Surrogate-model predictions

We ran ML-predicted DFT-HSE06 on Sc on Hf's site next to Y on Zr's site in HfZrO4 (Pc) (an ordered alloy) and found that its pair binding energy for Sc_Hf^{-} + Y_Zr^{-} ⇌ (Sc_Hf–Y_Zr)^{2-} (positive if bound) is -0.14 eV. We ran ML-predicted DFT-HSE06 on Ca_Hf-Cd_Hf in monoclinic hafnium oxide (P21/c) (remark: shallow levels aren't counted) and found that its (2-/4-) charge transition level above the VBM is 2.06 eV. When S migration by the interstitial mechanism in ZrO2 (P42/nmc) (tetragonal, charge +2) is calculated with surrogate DFT-r2SCAN, the migration barrier is 1.36 eV. We ran surrogate DFT-HSE06 on As on O's site next to a vacancy of O in wurtzite ZnO (P63mc) and found that its pair binding energy for As_O^{+} + V_O^{2+} ⇌ (As_O–V_O)^{3+} (positive if bound) is -0.21 eV. When F_C-Sb_C in 4H-silicon carbide is calculated with estimated DFT-HSE06, the pair binding energy for F_C^{-} + Sb_C^{+} ⇌ (F_C–Sb_C)^{0} (positive if bound) is 2.09 eV. When K migration by the vacancy mechanism in Al2O3 (R-3c) (corundum, on Al's site, paired with a vacancy of Al, charge -5) is calculated with ML-DFT-r2SCAN, the migration barrier is 2.61 eV. When S_N-Be_i in α-gallium nitride is calculated with surrogate DFT-HSE06, the pair binding energy for neutral pair from neutral constituents (positive if bound) is -0.38 eV. We ran surrogate DFT-HSE06 on V_Si-Na_i in diamond cubic silicon and found that its pair binding energy for neutral pair from neutral constituents (positive if bound) is 1.45 eV. We ran surrogate DFT-r2SCAN on interstitial Au diffusion in CaF2 (calcium fluoride) (Fm-3m) (fluorite-type, q=-1) and found that its migration barrier is 0.94 eV. When Ca on Ga's site next to interstitial C in beta-Ga2O3 (C2/m) is calculated with estimated DFT-HSE06, the pair binding energy for Fermi level at the host's own trapped hole's level (positive if bound) is 0.44 eV. When Br on N's site next to Hf on Al's site in wurtzite AlN (P63mc) is calculated with estimated DFT-HSE06, the pair binding energy for Br_N^{0} + Hf_Al^{0} ⇌ (Br_N–Hf_Al)^{0} (positive if bound) is 1.02 eV. We ran ML-DFT-HSE06 on S on N's site next to interstitial Cl in BN (F-43m) (remark: shallow levels aren't counted) and found that its (2+/+) charge transition level above the VBM is 2.71 eV.